Estimated by a model fitted to DFT

Q: What does ML-estimated r2SCAN+rVV10 give for HfH₂ (101) grown on PaIr₃ (110)?
A: The work of separation W_sep is 3.93 J m-2.

Q: What does ML-estimated r2SCAN+rVV10 give for InTe (111) grown on TiB (101)?
A: The work of separation W_sep is 2.74 J m-2.

Task: estimate the ML-estimated r2SCAN+rVV10 result for NdOBr (001) grown on NaH (100).
Answer: work of separation W_sep 0.16 J m-2

Q: What does ML-estimated r2SCAN+rVV10 give for CuMnAs (001) grown on AuSn (0001)?
A: The work of separation W_sep is 2.47 J m-2.

Q: What does ML-estimated r2SCAN+rVV10 give for LaZn (111) grown on NbIr₃ (100)?
A: The work of separation W_sep is 3.96 J m-2.

Q: What does ML-estimated r2SCAN+rVV10 give for SrMg (110) grown on Pd (110)?
A: The work of separation W_sep is 3.35 J m-2.

Task: estimate the ML-estimated r2SCAN+rVV10 result for P-6m2 WN(0001) on Pm-3m BaNbO3(100).
Answer: work of separation W_sep 3.27 J m-2

Q: What does ML-estimated r2SCAN+rVV10 give for HfH₂ (112) grown on YNi₂ (100)?
A: The work of separation W_sep is 2.81 J m-2.

Q: What does ML-estimated r2SCAN+rVV10 give for CuAu₃ (110) grown on Ba₃MgNb₂O₉ (101̄2) (remark: this method failed a lab check: work of separation)?
A: The work of separation W_sep is 1.22 J m-2.

Task: estimate the ML-estimated r2SCAN+rVV10 result for F-43m ScNiSb(110) on I-42d CdGeAs2(101).
Answer: work of separation W_sep 1.28 J m-2

Q: What does ML-estimated r2SCAN+rVV10 give for HgIn (011̄2) grown on GaPO₄ (101̄0) (remark: this method failed a lab check: work of separation)?
A: The work of separation W_sep is 0.74 J m-2.

Task: estimate the ML-estimated r2SCAN+rVV10 result for Ti₉Se₂ (010) grown on YIr₂ (110).
Answer: work of separation W_sep 3.58 J m-2

Task: estimate the ML-estimated r2SCAN+rVV10 result for NbP (001) grown on TaSe₃ (001).
Answer: work of separation W_sep 2.62 J m-2

Task: estimate the ML-estimated r2SCAN+rVV10 result for Cmcm ScSi(010) on Cmc21 ZrGeTe4(010) (remark: this method failed a lab check: work of separation).
Answer: work of separation W_sep 1.04 J m-2

Task: estimate the ML-estimated r2SCAN+rVV10 result for Pnma SrCaSn(100) on P2/c MgWO4(010).
Answer: work of separation W_sep 0.88 J m-2

Task: estimate the ML-estimated r2SCAN+rVV10 result for ThGe (100) grown on Sr (101̄0).
Answer: work of separation W_sep 1.2 J m-2

Task: estimate the ML-estimated r2SCAN+rVV10 result for Fd-3m ZrMo2(100) on Pnma GeS(001) (remark: this method failed a lab check: work of separation).
Answer: work of separation W_sep 3.13 J m-2

Q: What does ML-estimated r2SCAN+rVV10 give for an Al (111) coating on N-terminated Ti₃AlN (111) (antiperovskite type) (remark: this method has passed no lab check, and failed one on pairs that react)?
A: The work of separation W_sep is 2.26 J m-2.

Task: estimate the ML-estimated r2SCAN+rVV10 result for TbZn (110) grown on CsAu (100) (remark: this method failed a lab check: work of separation).
Answer: work of separation W_sep 1.08 J m-2

Q: What does ML-estimated r2SCAN+rVV10 give for TiSe₂ (0001) grown on cubic CdS (100) (remark: this method failed a lab check: work of separation)?
A: The work of separation W_sep is 0.33 J m-2.

Q: What does ML-estimated r2SCAN+rVV10 give for Co₂MnSn (100) grown on Ca₄As₂O (101) (remark: this method failed a lab check: work of separation)?
A: The work of separation W_sep is 1.99 J m-2.

Task: estimate the ML-estimated r2SCAN+rVV10 result for Bi₂GeO₅ (110) grown on TlInSe₂ (110).
Answer: work of separation W_sep 0.72 J m-2

Q: What does ML-estimated r2SCAN+rVV10 give for CdTe (100) grown on MgF₂ (100)?
A: The work of separation W_sep is 0.33 J m-2.

Task: estimate the ML-estimated r2SCAN+rVV10 result for NiGe (101) grown on Pa (110).
Answer: work of separation W_sep 3.62 J m-2